Estimated by a model fitted to DFT

Fm-3m Ac(100) on Pm-3n Nb3Ge(100) was studied in estimated r2SCAN+rVV10, where its work of separation (WoS) equals 2.4 J m⁻².
P-4m2 Si3Ge(112) [diamond structure (110)] on F-43m TbNiSb(110) was studied in estimated r2SCAN+rVV10, where its work of separation (WoS) equals 2.1 J m⁻².
Within estimated r2SCAN+rVV10, the pyrochlore Ca2Ta2O7(100)/rhombohedral Fe2O3(01-12) interface is found to have a work of separation (WoS) of 1.4 J m⁻².
the cubic Tl2PtCl6(110)/orthorhombic BaTiO3(010) interface was studied in estimated r2SCAN+rVV10, where its work of separation (WoS) equals 0.4 J m⁻².